Properties predicted by machine learning for known or invented materials (not first-principles results).

crystal & symmetry & system & method & remark & result \\
\hline
monoclinic SrGeO$_3$ (11$\bar{1}$)/cubic PbS (100) & - & - & ML-r2SCAN+rVV10 & this method failed a lab check & work of separation 0.5 J m-2 \\
Al$_2$O$_3$/largely disordered BaNb interface & - & - & ML-r2SCAN & a learned potential made the glass & unrelaxed interfacial separation energy per unit area 2.8 J m-2 \\
strontium beryllium arsenide Sr$_2$Be$_2$As$_3$ & C2/m & (010)-oriented surface, from the bulk band edges & ML-r2SCAN & - & ionization potential (IP) 3.4 eV \\
yttrium nickel sulfide Y$_7$NiS$_5$ & Cmcm & - & ML-PBEsol & - & ΔE$_f$ -1.7 eV/atom \\
CaSc2TiO6 & R3 & Nb on Ti's site & ML-r2SCAN with HSE06 band edges & further charges may be stable & (0/+) CTL above the VBM 4.3 eV \\
Sn contact to InAs (110) & - & - & ML-r2SCAN & - & interface energy 0.4 J m-2 \\
cubic RhSi (100)/β-PbF$_2$ (111) & - & - & ML-r2SCAN+rVV10 & this method failed a lab check & work of separation 0.8 J m-2 \\
Rh (111)/NaTaO$_3$ (001) interface & - & - & ML-r2SCAN+rVV10 with HSE06 band edges & - & Φ$_{Bn}$ 0.7 eV \\
scheelite-type SrCrO$_4$ & - & - & ML-r2SCAN & - & static ε$_r$ 10 \\
(001)-oriented intermetallic YSc$_2$Au$_6$ surface & C2/m & - & ML-r2SCAN & - & surface energy γ 1.2 J m-2 \\
intermetallic Er$_3$In$_4$Bi$_4$Ir$_3$ & Immm & - & ML-r2SCAN & - & bulk resistivity at room temperature 79 μΩ·cm \\
lithium copper antimonide LiCu$_4$Sb & Cmmm & - & ML-r2SCAN & - & estimated energy gap 0.0 eV \\
calcium gallium telluride CaGa$_2$Te$_4$ & Cccm & - & ML-r2SCAN & - & r2SCAN electronic dielectric constant 9 \\
Sn(100) on Ga2O3(01−12) (corundum structure) & - & - & ML-r2SCAN+rVV10 with HSE06 band edges & - & Φ$_{Bn}$ 0.9 eV \\
intermetallic Re$_3$Ni & R$\bar{3}$m & - & ML-r2SCAN & - & B$_0$ 350 GPa \\
ordered Cs$_{0.5}$K$_{0.5}$Ca$_3$GeAs & P2/m & - & ML-r2SCAN & - & clamped-ion dielectric permittivity ε(∞) 7.6 \\